ML-r2SCAN+rVV10 gives rhombohedral Cs₃Cu₃As₂ (R3̄m) an effective mass of holes in the a–b plane of 1.1 m₀. ML-r2SCAN+rVV10 predicts that trigonal Na₂LiRhI₂Br₄ (P3̄m1) has an effective mass of holes in the a–b plane of 2.5 m₀. ML-r²SCAN gives MgTi4(VO4)6 (R-3) an effective mass of holes in the a–b plane of 6 m₀. ML-r²SCAN gives trigonal Ac₂H₂SeTe (P3̄m1) an effective mass of holes in the a–b plane of 0.8 m₀. ML-r²SCAN predicts that Gd2O2S (P-3m1) has an effective mass of holes in the a–b plane of 0.9 m₀. ML-r²SCAN gives rhombohedral ZrRhS₃ (R3̄) an effective mass of holes in the a–b plane of 1.6 m₀. ML-r2SCAN+rVV10 predicts that trigonal Tl₂ScInS₄ (P3̄m1) has an effective mass of holes in the a–b plane of 0.7 m₀. ML-r2SCAN+rVV10 gives rhombohedral LaSCl (lanthanum sulfide chloride) (R3m) an effective mass of holes in the a–b plane of 2.3 m₀.